Surrogate-model predictions

| Compound | Space group | System | Method | Migration barrier [eV] |
|---|---|---|---|---|
| BN | F-43m | Br_i diffusion, zinc-blende, singly positive | ML-hybrid DFT (HSE06) | 2.78 |
| ZrO2 | P21/c | Fe migration by the interstitial mechanism, monoclinic, charge +1 | ML-estimated hybrid DFT (HSE06) | 2.68 |
| La2O3 | P-3m1 | Te migration by the vacancy mechanism, hexagonal, on O's site, paired with a vacancy of O, charge +2 | ML-estimated hybrid DFT (HSE06) | 1.49 |
| BAs | F-43m | Cr_i diffusion, zinc-blende, triply positive | ML-predicted hybrid DFT (HSE06) | 2.53 |
| SnO2 | P42/mnm | S migration by the vacancy mechanism, rutile, on O's site, paired with a vacancy of O, charge 0 | estimated hybrid DFT (HSE06) | 3.22 |
| Ag | Fm-3m | vacancy-mediated Pt diffusion on the Ag sublattice, fcc | ML-predicted DFT (r2SCAN) | 0.85 |
| SiO2 | P3221 | H_i diffusion, α-quartz, singly positive | estimated hybrid DFT (HSE06) | 0.44 |
| GeO2 | P42/mnm | S_i diffusion, rutile, doubly positive | ML-predicted DFT (r2SCAN) | 1.54 |
| AlN | P63mc | P_i diffusion, wurtzite, singly positive | ML-predicted DFT (r2SCAN) | 1.27 |
| MgO | Fm-3m | vacancy-mediated Ge diffusion on the Mg sublattice, rock-salt, net charge 0 | ML-predicted DFT (r2SCAN) | 2.56 |
| HfO2 | Pca21 | Si_i diffusion, polar orthorhombic, doubly positive | ML-estimated hybrid DFT (HSE06) | 1.85 |
| GaInAs2 | P-4m2 | Ru_i diffusion, ordered zinc-blende, triply positive | ML-hybrid DFT (HSE06) | 1.15 |
| GaN | P63mc | vacancy-mediated Zr diffusion on the Ga sublattice, wurtzite, doubly negative | ML-DFT (r2SCAN) | 2.4 |
| SiC | P63mc | vacancy-mediated Lu diffusion on the Si sublattice, 4H, triply positive | surrogate DFT (r2SCAN) | 5.06 |
| ZnS | F-43m | Te_i diffusion, zinc-blende, doubly positive | surrogate hybrid DFT (HSE06) | 0.94 |
| Ge | Fd-3m | Co_i diffusion, diamond-cubic, net charge 0 | ML-DFT (r2SCAN) | 0.13 |
| In2O3 | Ia-3 | I_i diffusion, bixbyite, singly positive | surrogate hybrid DFT (HSE06) | 1.25 |
| Y3Al5O12 | Ia-3d | Zr migration by the interstitial mechanism, garnet, charge +2 | ML-hybrid DFT (HSE06) | 1.35 |
| ZnO | P63mc | vacancy-mediated Ti diffusion on the Zn sublattice, wurtzite, net charge 0 | ML-predicted hybrid DFT (HSE06) | 1.54 |
| CdTe | F-43m | Mo_i diffusion, zinc-blende, doubly positive | ML-estimated DFT (r2SCAN) | 0.97 |
| GaP | F-43m | Ge_i diffusion, zinc-blende, singly positive | ML-estimated hybrid DFT (HSE06) | 1.08 |
| Si3N4 | P63/m | Zn migration by the interstitial mechanism, β-phase, charge 0 | ML-hybrid DFT (HSE06) | 0.11 |
| Sc2O3 | Ia-3 | vacancy-mediated Mo diffusion on the Sc sublattice, bixbyite, doubly negative | surrogate DFT (r2SCAN) | 3.07 |
| GaSb | F-43m | vacancy-mediated Hf diffusion on the Ga sublattice, zinc-blende, doubly negative | ML-estimated hybrid DFT (HSE06) | 1.99 |